crystal, space group, case, theory, heat of solution from its element [eV]
Ru (ruthenium), "P63/mmc, hexagonal", dilute limit of Ge doping, ML-r²SCAN, 0.22
W (tungsten), -, dilute limit of Ba doping, ML-r²SCAN, 7.27
Hf, P63/mmc, dilute Co solute, ML-r²SCAN, 1.07
Bi, Im-3m, dilute Fe solute, ML-r²SCAN, 1.49
fcc tin, -, dilute limit of Ge doping, ML-r²SCAN, 0.51